crystal & symmetry & theory & refractive index n (λ → ∞) \\
\hline
YAgP2Se6 & P-31c & ML-r²SCAN+rVV10 shifted to the HSE06 gap & 2.66 \\